CuAt2O6 (No. 4) was studied in ML-r²SCAN+U, where its valence-band hole effective mass equals 7 m_0.
CoK3H6 (No. 62) was studied in ML-DFT-r2SCAN, where its valence-band hole effective mass equals 48 m_0.
YLa7K8Fr16F48 (No. 156) was studied in ML-r²SCAN+rVV10, where its valence-band hole effective mass equals 20 m_0.
Within ML-DFT-r2SCAN, BaAsS3 (No. 156) is found to have a valence-band hole effective mass of 1.2 m_0.
Within ML-DFT-r2SCAN, Cs3Mg2CdF9 (P-3m1) is found to have a valence-band hole effective mass of 6 m_0.
BeFr4H6 (No. 8) was studied in ML-r²SCAN+rVV10, where its valence-band hole effective mass equals 1.8 m_0.
Within ML-DFT-r2SCAN, AsPO3 (No. 38) is found to have a valence-band hole effective mass of 1.6 m_0.
SnCa2O4 (No. 74) was studied in ML-DFT-r2SCAN, where its valence-band hole effective mass equals 2.9 m_0.
Dy2(C3H2O6)3·6H2O (No. 155) was studied in ML-r²SCAN+rVV10, where its valence-band hole effective mass equals 5 m_0.
Within ML-r²SCAN+rVV10, C14H12ClNO2 (P-1) is found to have a valence-band hole effective mass of 9 m_0.
Within ML-r²SCAN+U, Ra2CoO4 (P21/c) is found to have a valence-band hole effective mass of 16 m_0.
Ag4RbCs3Br8 (No. 166) was studied in ML-r²SCAN+rVV10, where its valence-band hole effective mass equals 2.4 m_0.
Within ML-r²SCAN, averaged at 300 K, over all directions, La3Li4Sr2H5N4 (No. 62) is found to have a direction-averaged hole mass of 2.0 m_0.
chalcopyrite SnBeN2 was studied in ML-DFT-r2SCAN, where its valence-band hole effective mass equals 0.9 m_0.
Within ML-r²SCAN+rVV10, C13H11N3O (P-1) is found to have a valence-band hole effective mass of 8 m_0.
Ga9Sc4La2N15 (No. 5) was studied in ML-DFT-r2SCAN, where its valence-band hole effective mass equals 2.1 m_0.
Within ML-r²SCAN+U, Mn2SrO4 (No. 11) is found to have a valence-band hole effective mass of 3.2 m_0.
Within ML-DFT-r2SCAN, TaSr2CsO5 (No. 71) is found to have a valence-band hole effective mass of 5 m_0.
Within ML-DFT-r2SCAN, PbMo4ZrLi2O16 (No. 118) is found to have a valence-band hole effective mass of 4 m_0.
Within ML-r²SCAN+U, MgCr2O9P2 (No. 13) is found to have a valence-band hole effective mass of 10 m_0.
CdSb2O6 (No. 193) was studied in ML-DFT-r2SCAN, where its valence-band hole effective mass equals 3.1 m_0.
AgSbO2 (P21/m) was studied in ML-r²SCAN+rVV10, where its valence-band hole effective mass equals 1.3 m_0.
Within ML-DFT-r2SCAN, OsPu3YCs5O16 (No. 166) is found to have a valence-band hole effective mass of 7 m_0.
Within ML-r²SCAN+U, CuAu2V3O12 (P-1) is found to have a valence-band hole effective mass of 5 m_0.